Calculated results with some random noise added

compound & symmetry & system & theory & result \\
\hline
alpha-Al2O3 & R-3c & C on O's site next to Zn on Al's site & approximate HSE06 & E_B (neutral) 3.04 eV \\
polar orthorhombic HfO2 & - & one Sc atom in place of a host Hf atom directly beside the Sr-on-Hf substitution & approximate HSE06 & thermodynamic charge transition level (0/-1) from the valence band 0.91 eV \\